Estimates, from a fitted model

Columns: ML-estimated modulus of rigidity [GPa]; ML-estimated formation enthalpy [eV/atom]; ML-estimated Debye characteristic temperature [K]
CaCo0.3579Mn0.0111S1.571As2 | 28.8 -1.02 290
Mn23B6 | 111 -0.21 544
tetragonal LaGa0.7Si1.3 (I4_1/amd) | 48.6 -0.71 369
cubic Fe2.384Mn0.596O4 (Fd-3m) | 57 -1.76 520
Ti0.92Ag0.08B1.97 | 215 -0.96 1059
Bi2CS | 16.7 0.12 152
SmHoGe | 42.8 -0.83 260
CaSb | 23.3 -1.03 248
Li5In3F14 (P4/mnc) | 29.2 -2.95 381
ZrAlNi1.6Ru0.4 | 53 -0.61 326
Mn0.98Mg0.01Ca0.01SiO2.99Cu0.01 | 54 -2.76 557
Cr2.925Ca0.081Zn0.069Nb0.2Bi1.7Si3O12 | 70 -2.47 510
cubic Cd0.9Cu0.1O (Fm-3m) | 41.4 -1.24 324
Sr0.96Mn0.04O2H2 | 20.4 -1.96 338
pyrochlore O7Ru2Tm2 | 84 -2.53 459
Ni2GeSi (P63/mmc) | 71 -0.38 424